Learned estimates of DFT results for materials that may not exist (not first-principles results).

- Zn-Ag-Ru compound ZnAg2Ru3 (P4/mmm, No. 123): ML-r2SCAN reflectance trough wavelength 462 nm
- vanadium gallium phosphide (V6Ga2P) (P-62m, No. 189): ML-r2SCAN reflectance trough wavelength 475 nm